Surrogate-model predictions

Compound & Functional & Remark & W_sep [J m⁻²] \\
\hline
film of tetragonal ZrO₂(101) on cubic BN(110) & surrogate r2SCAN+rVV10 & - & 1.4 \\
film of PtSi(100) on Tm(0001) & surrogate r2SCAN+rVV10 & - & 4.3 \\
P63/mmc PtSn(10-10) on P4/nmm ZrS(001) & surrogate r2SCAN+rVV10 & - & 0.7 \\
film of LuPd(110) on Ca₃AsN(100) & surrogate r2SCAN+rVV10 & this method failed a lab check: work of separation & 1.3 \\
Fd-3m YPt2(110) on Fm-3m Au(111) & surrogate r2SCAN+rVV10 & - & 2.6 \\
film of ZnTe(110) on Rh₂S₃(010) & surrogate r2SCAN+rVV10 & - & 1 \\
film of Pt(111) on Mo₅Ge₃(100) & surrogate r2SCAN+rVV10 & - & 3.6 \\
film of SrGa₂Te₄(110) on RbHoO₂(0001) & surrogate r2SCAN+rVV10 & - & 0.6 \\
film of Bi(011̄2) on TaIr₃(110) & surrogate r2SCAN+rVV10 & - & 3.1 \\
Fm-3m TiN(100) on P63/mmc Co(10-10) & surrogate r2SCAN+rVV10 & - & 2.6 \\
film of AcH₂(110) on VB₂(101̄2) & surrogate r2SCAN+rVV10 & - & 1.9 \\
film of TlInS₂(0001) on MnF₂(100) & surrogate r2SCAN+rVV10 & - & 0.2 \\
film of tetragonal BaTiO₃(100) on CdTe(100) & surrogate r2SCAN+rVV10 & - & 0.6 \\
C2/c Nb2O5(100) on P63mc AlN(11-20) & surrogate r2SCAN+rVV10 & - & 2.6 \\
I4/m Nb5Te4(110) on Im-3m K(100) & surrogate r2SCAN+rVV10 & - & 0.5 \\
film of NaTmS₂(0001) on AgI(100) & surrogate r2SCAN+rVV10 & - & 0.6 \\
film of SiC(111)B (F4̄3m) on rhombohedral MoS₂(0001) & surrogate r2SCAN+rVV10 & - & 0.6 \\
film of NbAs(001) on ZrSe₃(001) & surrogate r2SCAN+rVV10 & this method failed a lab check: work of separation & 2.3 \\
La(111) deposited on TiSi₂(111) (C54 structure) & surrogate r2SCAN+rVV10 & this method has passed no lab check, and failed one on pairs that react & 2.6 \\
Fd-3m C(100) on C2/m Al2O3(100) & surrogate r2SCAN+rVV10 & - & 1.2 \\
I4/mmm In(110) on Fm-3m ScS(100) & surrogate r2SCAN+rVV10 & - & 0.8 \\
film of Ba₂ZnN₂(101) on HfS₂(0001) & surrogate r2SCAN+rVV10 & - & 0.7 \\
film of Cu(100) on CsAgO(101) & surrogate r2SCAN+rVV10 & this method failed a lab check: work of separation & 0.5 \\
Pnma NiSi(011) on P63/mmc TiSe(10-10) & surrogate r2SCAN+rVV10 & - & 1.2 \\